Machine-learning estimates, not calculations

surrogate r2SCAN+rVV10 run on Fm-3m ScSb(100) on I4/mcm Hf2Si(211) finished: work per unit area to separate the interface into two free surfaces = 1.94 J m⁻²
surrogate r2SCAN+rVV10 run on NbP (101)/Rh₂S₃ (010) interface (remark: this method failed a lab check: work of separation) finished: work per unit area to separate the interface into two free surfaces = 2.91 J m⁻²
surrogate r2SCAN+rVV10 run on Hf₃Ge (110)/Nb (110) interface finished: work per unit area to separate the interface into two free surfaces = 4.22 J m⁻²
surrogate r2SCAN+rVV10 run on NbIr₃ (111)/Ta₂C (011̄1) interface finished: work per unit area to separate the interface into two free surfaces = 4.55 J m⁻²
surrogate r2SCAN+rVV10 run on Cu₃Sn (001)/GeSb₂Te₄ (0001) interface (remark: this method failed a lab check: work of separation) finished: work per unit area to separate the interface into two free surfaces = 0.46 J m⁻²
surrogate r2SCAN+rVV10 run on P-3m1 SrMg2As2(10-11) on P41212 TeO2(100) finished: work per unit area to separate the interface into two free surfaces = 0.93 J m⁻²
surrogate r2SCAN+rVV10 run on ThSe (100)/ZrSi₂ (001) interface finished: work per unit area to separate the interface into two free surfaces = 1.61 J m⁻²
surrogate r2SCAN+rVV10 run on Sm (0001)/Li₃Sb (100) interface (remark: this method failed a lab check: work of separation) finished: work per unit area to separate the interface into two free surfaces = 1.17 J m⁻²